Estimates, from a fitted model

# ML-estimated formation energy [eV per atom]; ML-estimated highest zone-centre phonon frequency [cm^-1]; ML-estimated volume per atom V₀ [Å³ per atom]; ML-estimated bulk modulus K [GPa]
NiRuF6, -2.0, 602, 12.33, 29
SF2 (sulphur difluoride), -1.4, 786, 16.95, 10
SrLi2O2, -2.4, 513, 12.09, 80
H2TiO3, -2.1, 2653, 9.13, 60
AlSe (aluminum monoselenide), -1.0, 445, 24.3, 30
CaCl2(H2S)2, -1.0, 2357, 18.19, 18
P21/c O30H18, -0.19, 3448, 9.81, 10
Na4CoSeO6, -1.6, 779, 12.87, 58
Ag4TeS2O6, -0.8, 890, 15.62, 39
NaMgO2, -2.2, 643, 10.82, 90
Sr3Mg3Mn2Ge6O20, -2.5, 883, 13.47, 90
Rb3HO2, -1.4, 1700, 21.1, 22
V2Si2O, -1.1, 586, 12.34, 150
P5Ni3, -0.39, 454, 13.62, 140
Pd5Mo2, -0.08, 227, 14.61, 220
BeAgF3, -2.6, 807, 11.80, 57
CoSiSe, -0.41, 452, 14.94, 130
Ca(AlH4)2, -0.22, 1785, 11.05, 30
SrEuGd2MnO7, -3.3, 663, 13.35, 140
K5Ho2Mn2F15, -3.5, 527, 15.88, 58
InCl3 (indium(III) chloride), -1.4, 309, 26.5, 13
HfAl0.7Zn2.3, -0.36, 292, 16.43, 110
EuH2Br5, -1.2, 1089, 25.3, 15
KAlH2CO5, -2.1, 3010, 10.66, 41
InFe, 0.02, 241, 17.48, 80
LuBi2, -0.56, 122, 28.7, 60
ScSbO4, -2.7, 802, 11.54, 200
I4/mmm Fe7Pd, -0.01, 312, 12.59, 150
K3Cd4Br11, -1.4, 198, 31.3, 17
NaCr, 0.28, 279, 24.5, 22
Zn2N6, 0.43, 2159, 14.23, 28
Mg2FeS2O10, -2.1, 1235, 11.54, 69